Estimated by a model fitted to DFT

We ran estimated r2SCAN+rVV10 on a cubic Co$_{2}$FeAl(110)/cubic ScPt$_{3}$(111) stack and found that its ideal work of separation is 3.9 J/m².
When a cubic SmRh(100)/cubic magnesium ditelluride (100) stack is calculated with estimated r2SCAN+rVV10 (remark: this method failed a lab check: work of separation), the ideal work of separation is 2.38 J/m².
When P63/mmc Ti(10-10) on Pm-3m MgPd(100) is calculated with estimated r2SCAN+rVV10, the ideal work of separation is 4.01 J/m².
When P6/mmm LaGa2(10-12) on I-42d CuAlTe2(001) is calculated with estimated r2SCAN+rVV10 (remark: this method failed a lab check: work of separation), the ideal work of separation is 1.62 J/m².
When I4/mmm ZrAl3(001) on P4/nmm ThOSe(001) is calculated with estimated r2SCAN+rVV10 (remark: this method failed a lab check: work of separation), the ideal work of separation is 1.01 J/m².
We ran estimated r2SCAN+rVV10 on a cubic zinc selenide (110)/orthorhombic Sr$_{3}$GeO(100) stack and found that its ideal work of separation is 1.38 J/m².
When a tantalum nitride (10$\bar{1}$0) (P$\bar{6}$m2)/orthorhombic dinickel germanide (100) stack is calculated with estimated r2SCAN+rVV10, the ideal work of separation is 1.63 J/m².
We ran estimated r2SCAN+rVV10 on a gold(001)/gallium nitride (10$\bar{1}$0) stack (remark: this method failed its lab check) and found that its ideal work of separation is 1.61 J/m².
We ran estimated r2SCAN+rVV10 on a tetragonal Si$_{3}$Ge(110) [diamond structure (100)]/cubic yttrium nitride (100) stack and found that its ideal work of separation is 1.87 J/m².
When a cubic strontium chloride (111)/cubic lithium iodide (111) stack is calculated with estimated r2SCAN+rVV10, the ideal work of separation is 0.3 J/m².
We ran estimated r2SCAN+rVV10 on a hexagonal AuSn(0001)/orthorhombic potassium cuprate(III) (010) stack (remark: this method failed a lab check: work of separation) and found that its ideal work of separation is 0.35 J/m².
We ran estimated r2SCAN+rVV10 on a hexagonal tantalum diboride (10$\bar{1}$1)/monoclinic titanium monoxide (201) stack and found that its ideal work of separation is 2.54 J/m².
When a trigonal titanium ditelluride (0001)/trigonal calcium iodide (0001) stack is calculated with estimated r2SCAN+rVV10 (remark: this method failed a lab check: work of separation), the ideal work of separation is 0.17 J/m².
We ran estimated r2SCAN+rVV10 on Fd-3m Bi2Ru2O7(110) on P63/mcm Ti5Si3(10-10) and found that its ideal work of separation is 4.73 J/m².
When a rhenium(0001)/titanium nitride (001) stack is calculated with estimated r2SCAN+rVV10 (remark: this method has passed no lab check, and failed one on pairs that react), the ideal work of separation is 2.41 J/m².
We ran estimated r2SCAN+rVV10 on a tetragonal dimolybdenum nitride (100)/tetragonal lead chlorofluoride (001) stack (remark: this method failed a lab check: work of separation) and found that its ideal work of separation is 0.77 J/m².
When an orthorhombic gallium(111)/hexagonal LiPd(0001) stack is calculated with estimated r2SCAN+rVV10, the ideal work of separation is 2.64 J/m².
We ran estimated r2SCAN+rVV10 on a strontium(001)/titanium monosilicide (110) stack (remark: this method has passed no lab check, and failed one on pairs that react) and found that its ideal work of separation is 1.53 J/m².
We ran estimated r2SCAN+rVV10 on a tantalum nitride (10$\bar{1}$0) (P$\bar{6}$m2)/cubic niobium nitride (100) stack and found that its ideal work of separation is 2.05 J/m².
When a cubic HoMg(100)/rhombohedral trinickel diselenide (10$\bar{1}$1) stack is calculated with estimated r2SCAN+rVV10, the ideal work of separation is 2.93 J/m².
When an orthorhombic Cr$_{3}$C(011)/cubic SrPd$_{2}$(100) stack is calculated with estimated r2SCAN+rVV10, the ideal work of separation is 2.95 J/m².
We ran estimated r2SCAN+rVV10 on I4/mmm ZrH2(101) on P63/mmc Mg3BN3(10-12) (remark: this method failed a lab check: work of separation) and found that its ideal work of separation is 1.94 J/m².
We ran estimated r2SCAN+rVV10 on a cubic lithium(110)/cubic potassium chloride (100) stack (remark: this method failed a lab check: work of separation) and found that its ideal work of separation is 0.2 J/m².
When Fm-3m Ag(111) on Pm-3m FeCo(110) is calculated with estimated r2SCAN+rVV10, the ideal work of separation is 2.85 J/m².